Learned estimates of DFT results for known or invented materials (not simulated directly):

Task: estimate the ML-r2SCAN+rVV10 with HSE06 band edges result for the Ba₂ZrO₄ (001)/CaBr₂ (110) heterointerface.
Answer: valence band step from the substrate to the film 2.80 eV

Q: What does ML-r2SCAN+rVV10 with HSE06 band edges give for the CoSi (100)/BeO (11-20) contact (remark: this method failed a lab check)?
A: The Φ_Bn is 4.90 eV.